Output of a DFT surrogate for real and hypothetical materials (not first-principles results).

| compound | space group | case | functional | remark | result |
|---|---|---|---|---|---|
| I4/mmm Th2N2Te(101) on P63/mmc Tm(0001) | - | - | ML-r2SCAN+rVV10 | this method failed a lab check | work of separation 1.76 J/m² |
| La₂ScSnO | P4/mmm, tetragonal | (110) slab | ML-DFT (r2SCAN) | - | work function 2.57 eV |
| β-Ga₁.₇₅In₀.₂₅O₃/β-Al₁.₂₅In₀.₅Ga₀.₂₅O₃ interface, strained to β-Ga₂O₃ (001) | - | - | an ML model of a dielectric-dependent hybrid+SOC | this method failed a lab check | hole barrier from the first layer into the second 0.13 eV |
| InP/In0.3125Ga0.6875P on InP(110) | - | - | ML-HSE06+SOC | this method failed a lab check | electron barrier from the first layer into the second -0.01 eV |
| La₂Sc₈AlTlCu₂ | P2₁/c, monoclinic | - | ML-DFT (r2SCAN) | - | estimated band gap 0.00 eV |
| Ge | Fm3̄m, cubic | dilute solid solution of silicon | ML-DFT (r2SCAN) | - | heat of solution from its element 0.32 eV |
| Ba₃Ca₂Sb₂Se₆O₁₁ | P1̄, triclinic | absolute temperature 300 K | ML-DFT (r2SCAN) | - | isotopically pure lattice thermal conductivity 0.78 W/(m K) |
| film of Os on a-SiO₂ | - | - | ML-DFT (r2SCAN) | a learned potential made the glass | unrelaxed work of separation 0.82 J/m² |
| amorphous Hf87Ta11Al2 oxynitride with 50% N | - | - | ML-r2SCAN with HSE06's shift | a learned potential made the glass; this method failed a lab check | estimated Tauc gap 3.17 eV |
| CaCu₆As₂ | P4/mmm, tetragonal | (112) slab | ML-RPBE | - | adsorption energy of H by RPBE -0.07 eV |
| CaZn₂P₂(101̄1) (P3̄m1)/La₃TaO₇(100) (Cmcm) stack | - | - | ML-r2SCAN+rVV10 with HSE06 band edges | - | valence offset (film less substrate) 3.03 eV |
| Ag₀.₅K₀.₅NbO₃/AgNbO₃ interface, strained to KNb₀.₂₅Sb₀.₇₅O₃ (001) | - | - | an ML model of a dielectric-dependent hybrid+SOC | this method failed a lab check | hole barrier from the first layer into the second -0.41 eV |
| ScNi₄ZnGa₂ | P2/c, monoclinic | - | ML-DFT (r2SCAN) | - | formation energy -0.41 eV per atom |
| amorphous La50Se50 oxide | - | - | ML-r2SCAN+rVV10 | a learned potential made the glass | density 5.22 g/cm³ |
| Fe₄GaAl₃ | Cmmm, orthorhombic | neutral point defect V_Fe, iron chemical potential at its upper limit | ML-DFT (r2SCAN) | - | formation energy 0.83 eV |
| amorphous Ag7Se93 | - | - | ML-r2SCAN+rVV10 | a learned potential made the glass | formation energy 0.10 eV/atom |